Calculated results with some random noise added

We ran approximate HSE06 on the Sr_Hf-Zr_Hf complex in HfO2 (Pca21) and found that its charge-neutral pair binding energy is -0.46 eV.

We ran approximate HSE06 on the first-neighbour pair formed by a single Zn vacancy and Cu occupying one Zn site in wurtzite ZnO and found that its equilibrium binding energy at the valence band's top is 0.03 eV.

We ran approximate HSE06 on Al on C's site next to S on C's site in diamond and found that its energy lowering upon pairing, Al_C(-1) + S_C(0) → Al_C–S_C(-1) is 0.4 eV.

We ran approximate HSE06 on a complex of Sr occupying one La site and an empty O lattice site at nearest-neighbour separation in hexagonal La2O3 and found that its binding energy at E_F = mid-gap is 0.1 eV.

We ran approximate HSE06 on a complex of Hf at an In site and a Ga vacancy in InGaZnO4 (P2/m) (an ordered alloy) (remark: Hf_In–v_Ga can rearrange into a lower defect; v_Ga(-2) can rearrange into a lower defect; v_Ga can rearrange into a lower defect) and found that its binding energy for Hf_In(+1) + v_Ga(-2) → Hf_In–v_Ga(-1) is 0.53 eV.

When a H interstitial next to an extra, interstitial H atom in bixbyite In2O3 is calculated with approximate HSE06, the binding energy evaluated at the host's own trapped hole's level is -0.23 eV.

We ran approximate HSE06 on the Mg_Al-Sc_Al pair in wurtzite AlN and found that its binding energy (positive if they attract) (Fermi level at the conduction band's bottom) is -0.56 eV.

When the first-neighbour pair formed by the V_Si defect and F at a site normally held by O in hafnon, HfSiO4 is calculated with approximate HSE06 (remark: F_O–v_Si can rearrange into a lower defect; the host may rearrange around F_O(-1); v_Si(-4) may not be converged; v_Si can rearrange into a lower defect), the binding energy for E_F pinned at the conduction band's bottom is -0.06 eV.

We ran approximate HSE06 on the Al_Sc substitutional defect next to N substituting for O in cubic Sc2O3 (Ia-3) and found that its charge-conserving binding energy for Al_Sc(0) + N_O(-1) → Al_Sc–N_O(-1) is -0.09 eV.

We ran approximate HSE06 on the N_C-O_C pair in 3C-SiC (F-43m) and found that its pair binding energy at total charge +2 is -0.61 eV.

When the V_Be-V_Be pair in wurtzite BeO is calculated with approximate HSE06 (remark: v_Be–v_Be(-4) may not be converged; v_Be–v_Be can rearrange into a lower defect), the binding energy (positive if they attract) (v_Be(-2) + v_Be(-2) → v_Be–v_Be(-4)) is -2.9 eV.

When a complex of Cl at an O site and Zn at a Cu site in cuprite Cu2O is calculated with approximate HSE06 (remark: the host may rearrange around Cl_O–Zn_Cu(-1); the host may rearrange around Cl_O(-1)), the complex binding energy for total charge -1 is 0.92 eV.

We ran approximate HSE06 on P at a site normally held by S immediately neighbouring N on the S sublattice in 2H-MoS2 (P63/mmc) and found that its binding energy of the 0 complex is 0.64 eV.

When the C_Si-P_Si pair in beta-Si3N4 is calculated with approximate HSE06, the pair binding energy at total charge -3 is 0.61 eV.

We ran approximate HSE06 on the H interstitial immediately neighbouring B on the Si sublattice in orthorhombic Si2N2O and found that its binding energy (positive if they attract) (between neutral defects) is 5.13 eV.

When Ga on Hf's site next to Ti on Hf's site in Hf0.5Zr0.5O2 in hafnia's polar orthorhombic form, with Hf and Zr in alternate (001) planes is calculated with approximate HSE06, the binding energy with pair and constituents neutral is 0.45 eV.

We ran approximate HSE06 on a complex of the S-on-Si substitution and a single Au atom replacing Si at nearest-neighbour separation in silicon and found that its complex binding energy, Au_Si(-1) + S_Si(0) → Au_Si–S_Si(-1) is 2.04 eV.

We ran approximate HSE06 on a nearest-neighbor pair of a vacant B site and substitutional Si on the B sublattice in BN (F-43m) and found that its binding energy in the neutral charge state is 4.44 eV.

When the Cd_In-P_In pair in zinc-blende InP is calculated with approximate HSE06, the fixed-charge binding energy for Cd_In(-1) + P_In(0) → Cd_In–P_In(-1) is 0.33 eV.

We ran approximate HSE06 on a complex of Ga at an Al site and a Si atom occupying an Al site in α-Al2O3 (R-3c) (remark: some electrons of Ga_Al–Si_Al(-3) may be the host's own; some electrons of Ga_Al(-2) may be the host's own) and found that its binding energy of the complex formed via Ga_Al(-2) + Si_Al(-1) → Ga_Al–Si_Al(-3) is 0.51 eV.

When a nearest-neighbor pair of the W vacancy and a P atom occupying a Se site in 2H-WSe2 is calculated with approximate HSE06 (remark: P_Se–v_W can rearrange into a lower defect), the pair binding energy (P_Se(-1) + v_W(0) → P_Se–v_W(-1)) is 0.57 eV.

We ran approximate HSE06 on the P_N-Ga_i pair in wurtzite GaN (P63mc) and found that its pair binding energy for a Fermi level at the valence band's top is 0.88 eV.

When a nearest-neighbor pair of a gallium atom at an interstitial site and calcium substituting for gallium in beta-Ga2O3 (C2/m) is calculated with approximate HSE06, the Fermi-level-dependent binding energy at the conduction band's bottom is 0.74 eV.

When a complex of As in place of one Si atom and an As_Si substitution in SiGe, ordered as zinc blende (the real alloy is random) is calculated with approximate HSE06 (remark: As_Si–As_Si(+2) can rearrange into a lower defect; As_Si–As_Si can rearrange into a lower defect), the binding energy (positive if they attract) (Fermi level at the valence band's top) is -0.41 eV.